ML-DFT-r2SCAN predicts that orthorhombic Eu<sub>2</sub>Mn<sub>3</sub>Co<sub>3</sub>O<sub>12</sub> (Cmcm, #63) has an estimated E<sub>g</sub> of 0.00 eV. ML-r2SCAN with HSE06 band edges predicts that O on F's site in MoAlF4 (P-42c) (remark: further charges may be stable) has a trap level E<sub>t</sub> − E<sub>v</sub> (-/0) of 1.64 eV. ML-DFT-r2SCAN gives K4LiCu3Pd12 (Im-3m) a ΔH<sub>f</sub> of -0.05 eV/atom. ML-DFT-r2SCAN gives crystalline Ni<sub>3</sub>Ga/a-HfO<sub>2</sub>, with 7 O/nm² at the interface (remark: a learned potential made the glass) an unrelaxed W<sub>ad</sub> of 2.74 J m-2. ML-r2SCAN+U and HSE06 gives tetragonal Sr<sub>3</sub>FeNbO<sub>7</sub> (P-42c, #112) a static dielectric constant of 43.5. ML-r2SCAN+rVV10 predicts that orthorhombic Ca<sub>5</sub>Sc<sub>8</sub>Sn<sub>12</sub>Se<sub>30</sub> (Pmn2<sub>1</sub>, #31) (remark: without LO-TO splitting) has a maximum zone-center phonon frequency (no LO-TO splitting) of 276 cm-1. ML-r2SCAN+rVV10 gives a rhombohedral Ti<sub>5</sub>Al<sub>2</sub>C<sub>3</sub>(0001)/cubic ScAs(100) junction (remark: this method failed a lab check) a W<sub>sep</sub> of 2.88 J m-2. ML-r2SCAN with hybrid band edges predicts that amorphous NdBO3 on Ge (remark: a learned potential made the glass; this method failed a lab check; 4f levels left out) has an electron barrier from Ge into NdBO<sub>3</sub> of 3.36 eV. an ML model of the study of adsorption in HSE06 (starting from r2SCAN's structures) predicts that tetragonal Ca<sub>2</sub>ZrO<sub>4</sub>(001) surface (I4/mmm, #139) has a hybrid-DFT (HSE06) adsorption energy for *F of 0.96 eV. ML-r2SCAN+rVV10 gives P-3m1 TiTe2(0001) on Fm-3m Cu(110), fit 3 (remark: this method failed a lab check) a W<sub>sep</sub> of 1.26 J m-2. ML-DFT-r2SCAN predicts that (Al<sub>2</sub>O<sub>3</sub>)<sub>0.846</sub>(La<sub>2</sub>O<sub>3</sub>)<sub>0.077</sub>(CaO)<sub>0.077</sub> glass (remark: a learned potential made the glass) has a static k value of 10.1. ML-r2SCAN with hybrid band edges gives an a-SnO<sub>2</sub>/MoSe<sub>2</sub> monolayer gate stack (remark: a learned potential made the glass; this method failed a lab check) an electron barrier from MoSe<sub>2</sub> into SnO<sub>2</sub> of -1.82 eV. ML-DFT-r2SCAN gives the Ag_Pt + Pt_Ag antisite pair in orthorhombic SrPtAg<sub>2</sub> (Cmcm, #63) (charge: 0) a site-exchange energy for two neighboring atoms of 0.21 eV. ML-r2SCAN+rVV10 predicts that two-layer CuC<sub>3</sub>OH<sub>4</sub>I (remark: this method failed a lab check) has a work of separation W<sub>sep</sub> of 0.223 J m-2. ML-r2SCAN with HSE06's shift predicts that amorphous As18Ge14Ag68 (remark: a learned potential made the glass; this method failed a lab check) has an estimated Tauc gap of 1.34 eV. ML-DFT-r2SCAN gives La2ScAlS6 (P21/c) (at 300 K) a lattice thermal conductivity κ<sub>pure</sub> of isotopically pure material of 2.27 W/mK. ML-DFT-r2SCAN predicts that monoclinic Hf<sub>3</sub>MoN<sub>6</sub> (P2<sub>1</sub>/m, #11) has an estimated E<sub>g</sub> of 0.99 eV. an ML model of a dielectric-dependent hybrid + spin-orbit coupling gives a Ba<sub>0.5</sub>Pb<sub>0.5</sub>Hf<sub>0.75</sub>Ti<sub>0.25</sub>O<sub>3</sub>/Ca<sub>0.5</sub>Sr<sub>0.5</sub>TiO<sub>3</sub> heterostructure (substrate: LaGa<sub>0.25</sub>Sc<sub>0.75</sub>O<sub>3</sub>(001)) (remark: this method failed a lab check) an electron barrier from Ba<sub>0.5</sub>Pb<sub>0.5</sub>Hf<sub>0.75</sub>Ti<sub>0.25</sub>O<sub>3</sub> into Sr<sub>0.5</sub>Ca<sub>0.5</sub>TiO<sub>3</sub> of -0.55 eV. ML-DFT-r2SCAN predicts that orthorhombic ScCuSe<sub>2</sub>(101) surface (Pnma, #62) has an E<sub>vac</sub> − E<sub>VBM</sub> of 5.15 eV. ML-r2SCAN+rVV10 with HSE06 band edges predicts that ZrSe<sub>2</sub> monolayer contacted by 1T-TaSe<sub>2</sub> (remark: this method failed a lab check) has an n-type Schottky barrier height of 0.26 eV. ML-DFT-r2SCAN predicts that a dilute Cu dopant in face-centered cubic Pt has an E<sub>sol</sub> relative to the pure solute element of -0.45 eV. ML-r2SCAN with HSE06 band edges gives N on S's site in Na2S (Fm-3m) (remark: further charges may be stable) a trap level E<sub>t</sub> − E<sub>v</sub> (-/0) of 2.76 eV. ML-r2SCAN+rVV10 gives Ni2HfZrS6 (R3m) an estimated E<sub>g</sub> of 0.20 eV. an ML model of a learned potential predicts that As<sub>32</sub>Sb<sub>23</sub>S<sub>45</sub> glass (at.%) has a density ρ of 3.92 g/cm^3.